Estimated by a model fitted to DFT

tetragonal FeNi(101) grown on hexagonal Nb$_{5}$N$_{6}$(0001) by surrogate r²SCAN+rVV10 => work of interfacial separation 2.3 J/m^2
P63/mcm Hf5Si3(10-10) on R-3m B6As(10-11) by surrogate r²SCAN+rVV10 (remark: this method failed a lab check: work of separation) => work of interfacial separation 4.4 J/m^2
I4/m Nb5Se4(110) on P6/mmm YGa2(10-11) by surrogate r²SCAN+rVV10 => work of interfacial separation 1.3 J/m^2
rock salt-type LiF(001)/Sr(111) interface by surrogate r²SCAN+rVV10 (remark: this method failed a lab check: a work of adhesion's change between two substrates) => work of separation (WoS) 0.2 J/m^2